{"formula": "crystalline Hf3ZrC4/a-HfSiO4", "xc": "ML-r²SCAN", "remark": "a learned potential made the glass; this method failed a lab check", "eWF [eV]": 4.79}
{"formula": "Tm3InS6", "sg": "Pnnm", "case": "(091) surface", "xc": "ML-r²SCAN", "surface energy γ [J/m^2]": 0.76}
{"formula": "Zn0.8125Cd0.1875S0.4375Se0.5625/GaAs heterojunction, coherently strained to (001)-oriented InP", "xc": "ML-HSE06 + spin-orbit coupling", "remark": "this method failed a lab check", "Ev(Zn0.8125Cd0.1875S0.4375Se0.5625) - Ev(GaAs) [eV]": -1.05}
{"formula": "interface between Ca(111) and Sc2O3(110)", "xc": "ML-r2SCAN+rVV10 with HSE06 band edges", "electron injection barrier [eV]": 1.06}
{"formula": "FrNpTe2 (francium neptunium telluride)", "sg": "P63/mmc", "xc": "ML-r2SCAN+rVV10", "effective hole mass [m₀]": 0.96}
{"formula": "MgCoSb6 (magnesium cobalt antimonide)", "sg": "C2/c", "xc": "ML-r2SCAN+rVV10", "predicted electronic band gap [eV]": 0.00}
{"formula": "Lu3Ti on amorphous ZrO2", "xc": "ML-r²SCAN", "remark": "a learned potential made the glass", "rigid work of separation [J/m^2]": 4.90}
{"formula": "wolfram", "case": "dilute Zn solute", "xc": "ML-r²SCAN", "enthalpy of dissolution of the solute from its elemental form [eV]": 1.23}
{"formula": "Cu2Hf3Te7 (copper hafnium telluride)", "sg": "P63", "case": "neutral missing Te atom, Te-rich", "xc": "ML-r²SCAN", "formation energy [eV]": 2.72}
{"formula": "intermetallic AgCo3Sn2(10-13)", "sg": "P-3m1", "xc": "ML-r²SCAN", "WF [eV]": 4.46}
{"formula": "barium hexafluoroantimonate(001)", "sg": "P-1", "case": "from the bulk band edges", "xc": "ML-HSE", "ionisation energy [eV]": 12.04}
{"formula": "interface between AgMg(110) and N-ended tungsten carbide-type TaN(0001)", "xc": "ML-r2SCAN+rVV10", "remark": "this method failed a lab check", "ideal work of separation (W_sep) [J/m^2]": 3.12}
{"formula": "CaSnO3", "sg": "P-1", "case": "(10-1) surface, from the bulk band edges", "xc": "ML-r²SCAN", "ionisation energy [eV]": 6.03}
{"formula": "F-43m YNiSb(100)/P42/mnm PdO2(110) interface", "xc": "ML-r2SCAN+rVV10 with HSE06 band edges", "Ev(YNiSb) - Ev(PdO2) [eV]": 1.35}
{"formula": "Sr3RuIO9", "sg": "R3", "xc": "ML-r²SCAN", "shear modulus of elasticity [GPa]": 34.4}
{"formula": "Si0.39Y0.32La0.29O1.69 glass", "xc": "an ML model of a learned potential", "density (d) [g cm⁻³]": 4.62}
{"formula": "HfIrCuIn", "sg": "F-43m", "case": "(110) surface", "xc": "ML-r²SCAN", "surface energy γ [J/m^2]": 1.58}
{"formula": "bilayer NbFeTe3", "xc": "ML-r2SCAN+rVV10", "remark": "this method failed a lab check", "interfacial work of separation [J/m^2]": 0.336}
{"formula": "Zr2RhB2 (zirconium rhodium boride)", "sg": "P4/mbm", "xc": "ML-r²SCAN", "heat of formation [eV/atom]": -0.85}
{"formula": "Zn2AuSbO6", "sg": "Pbam", "case": "(010) surface, from the bulk band edges", "xc": "ML-HSE", "ionisation energy [eV]": 7.75}
{"formula": "Al0.85La0.15Ox glass", "xc": "ML-r2SCAN+rVV10", "remark": "a learned potential made the glass", "mass per unit volume [g cm⁻³]": 3.79}
{"formula": "ZrPd3 on diamond(001)", "xc": "ML-r2SCAN with HSE06 band edges", "remark": "this method failed a lab check", "electron injection barrier [eV]": 4.33}
{"formula": "amorphous Si0.6Hf0.4O2 on monolayer MoTe2", "xc": "ML-r2SCAN with hybrid band edges", "remark": "a learned potential made the glass; this method failed a lab check", "Ec(Si0.6Hf0.4O2) - Ec(MoTe2) [eV]": 2.03}
{"formula": "ordered Mg0.75Cd0.25Se(001)", "sg": "P-4m2", "case": "from the bulk band edges", "xc": "ML-r2SCAN+rVV10", "ionisation energy [eV]": 6.18}
{"formula": "Cd(0001) on Pt2Si(101) (ThH2 structure)", "xc": "ML-r2SCAN+rVV10", "remark": "this method failed a lab check", "ideal work of separation (W_sep) [J/m^2]": 1.87}
{"formula": "amorphous Hf37La35Ni28 oxide", "xc": "ML-r2SCAN+rVV10", "remark": "a learned potential made the glass", "mass per unit volume [g cm⁻³]": 7.49}
{"formula": "Fddd RuAl2(001)/Pm-3m Mg3NF3(100) interface", "xc": "ML-r2SCAN+rVV10 with HSE06 band edges", "Ev(RuAl2) - Ev(Mg3NF3) [eV]": 3.52}
{"formula": "Ca0.52Si0.28Al0.2O1.38 glass", "xc": "ML-r2SCAN+rVV10", "remark": "a learned potential made the glass", "Young's modulus [GPa]": 79}
{"formula": "VPd5In", "sg": "P4/mmm", "xc": "ML-r²SCAN", "shear modulus of elasticity [GPa]": 61}
{"formula": "Y2Ge2O7", "sg": "C2/m", "xc": "ML-r2SCAN, quasi-harmonic to first order", "average linear CTE at room temperature (r2SCAN) [ppm/K]": 1.8}
{"formula": "ZrSn2O6 (zirconium tin oxide)", "sg": "Cmmm", "case": "(100)-oriented surface", "xc": "ML-r²SCAN", "ionisation energy [eV]": 7.64}
{"formula": "intermetallic LuLaIr4", "sg": "F-43m", "xc": "ML-r²SCAN", "incompressibility [GPa]": 206}